| compound | symmetry | case | theory | remark | result |
|---|---|---|---|---|---|
| Nb2ZnGa5 | P42/m | - | ML-r2SCAN | - | E_f -0.31 eV/atom |
| amorphous Si88B8Ti4 oxide | - | - | ML-r²SCAN+rVV10 | a learned potential made the glass | energy of formation -2.96 eV/atom |
| Si/Hg0.3125Mg0.6875S0.625Te0.375 on Zn0.375Cd0.625Se(001) | - | - | ML-HSE06 with spin–orbit coupling | this method failed a lab check | valence-band edge of Si above that of Hg0.3125Mg0.6875S0.625Te0.375 0.67 eV |
| manganese carbonate (MnCO3) | R-3 | (0001) surface plane | ML-r²SCAN+U | - | valence band maximum below the vacuum level 5.02 eV |
| Ca3Rh2In2 | Pbcm | (111) surface | ML-r2SCAN | - | surface energy σ 0.89 J/m2 |
| Ccce AuSn4(001) on P-3m1 Ti2O(0001) | - | - | ML-r²SCAN+rVV10 | this method failed a lab check | work of separation 3.08 J/m2 |
| Li8Mg4Hg3CdP8 | P-4 | - | ML-HSE06 with spin-orbit coupling where it matters, averaged at 300 K, over all directions | - | average hole effective mass (HSE06) 0.53 m0 |
| KTaO3/Ba0.5Sr0.5Sn0.25Ti0.75O3 on SrSnO3(001) | - | - | an ML model of a dielectric-dependent hybrid with spin–orbit coupling | this method failed a lab check | conduction-band edge of Ba0.5Sr0.5Sn0.25Ti0.75O3 above that of KTaO3 -0.03 eV |
| melt-quenched amorphous 53.4SiO2·24.2B2O3·22.4GeO2 | - | - | ML-r²SCAN with HSE06's shift | a learned potential made the glass; this method failed a lab check | estimated Tauc band gap 6.44 eV |
| Rb2SF6 | P-3m1 | - | ML-r2SCAN | - | effective mass of electrons 2.47 m0 |
| LiMg2Ga2SbTe4 | C2 | - | ML-r2SCAN | - | estimated Eg 1.83 eV |
| ordered Al0.8Ga0.2N | P2_1 | - | ML-r2SCAN | - | high-frequency dielectric constant ε∞ (r2SCAN) 4.43 |